Estimates, from a fitted model

For each compound: ML-estimated Debye temperature [kelvin]; ML-estimated total thermal conductivity [W/(cm K)]; ML-estimated volume per atom [Å³ per atom]
La(Bi3Rh)4: 160, 0.0352, 26
NiSTe (P-3m1): 245, 0.146, 18.9
Sn2Mn3Te6: 151, 0.0117, 29
HoPt0.6Zn1.4: 251, 0.179, 19.3
Pd0.1Rh0.9: 440, 1.07, 13.9
RhCaS: 306, 0.116, 18.9
NdWIn5: 221, 0.178, 23
Mo0.18Ta0.82Se2: 206, 0.0330, 22
Mg2GeS4: 375, 0.0212, 20
Ca4GeAs4: 304, 0.0177, 25
Lu2TbMn2B16: 736, 0.138, 9.4
PdKCl3: 179, 0.0126, 25
SnCrCo2: 345, 0.166, 13.4
Pb0.48Y0.52Te: 173, 0.0116, 33
CoFeGa4InMn: 315, 0.095, 14.8
Sr3CuPdS6 (R-3c): 281, 0.0106, 22
MgO0.91S0.09: 857, 0.137, 10.2
La0.5Sm0.5Ge: 281, 0.094, 25
Os3In2Lu: 240, 0.094, 18.1
In0.1Ga0.9Sb: 260, 0.100, 29
Au2Ta3S2O9: 273, 0.0229, 14.6
NbV2Ga4: 445, 0.077, 15.0
Ba2PtWO6: 298, 0.0252, 14.0
CuLaN2: 393, 0.087, 14.0
Nb2C: 494, 0.376, 13.9
Zr2Ni0.57Fe0.43: 230, 0.068, 18.7
LaFeSbO0.84F0.16: 277, 0.0233, 19.9
NbTaGeN3: 495, 0.126, 11.6
Ba5Ga5Te: 193, 0.0195, 32
MgSiF6: 507, 0.066, 11.5
BiY2Se4: 212, 0.0116, 27
Pt5Er (P6/mmm): 268, 0.268, 17.5